Surrogate-model predictions

[ML-estimated hybrid DFT (HSE06)] 3C-silicon carbide in F-43m, defect pair of aluminum replacing carbon and nitrogen replacing carbon: E_bind for Fermi energy at the valence band edge (energy cost of separating the pair) = -0.37 eV
[ML-estimated hybrid DFT (HSE06)] monoclinic hafnium oxide, defect pair of beryllium replacing hafnium and scandium replacing hafnium: E_bind for Be_Hf• + Sc_Hf′ ⇌ (Be_Hf-Sc_Hf)× (energy cost of separating the pair) = 0.93 eV
[surrogate hybrid DFT (HSE06)] monoclinic gallium oxide, defect pair of interstitial fluorine and interstitial nitrogen: E_bind for Fᵢ′ + Nᵢ•• ⇌ (Fᵢ-Nᵢ)• (energy cost of separating the pair) = 1.39 eV
[estimated hybrid DFT (HSE06)] alpha-alumina in R-3c, defect pair of germanium replacing aluminum and tellurium replacing oxygen: E_bind for neutral defects (energy cost of separating the pair) = 0.83 eV
[ML-hybrid DFT (HSE06)] cubic indium oxide, defect pair of carbon replacing indium and lithium replacing indium (remark: shallow levels aren't counted): (+2/+1) thermodynamic transition level above the valence band edge = 0.51 eV